crystal; symmetry; method; remark; predicted band gap [eV]
BiCaSr₂P; P4/mmm, tetragonal; ML-HSE06; -; 0.29
Ag8Au(BSn4N4)7(SnN)4; Cm; ML-HSE06; -; 0.35
SmBa₂SbO₆; P3̄1m, trigonal; ML-GW (G₀W₀@r2SCAN); 4f levels left out; 6.25
RbMn₃O₁₆P₃; P1̄, triclinic; ML-HSE06; -; 1.20
SnZnSrF₆; P1̄, triclinic; ML-HSE06; -; 5.01
Pb₂FeGa₇O₁₆; P1̄, triclinic; ML-HSE06; -; 2.50
Cu4Mg5V6O24; I4122; ML-HSE06; -; 3.62
Ba2SrMg2Cd3F16; P-1; ML-HSE06; -; 6.82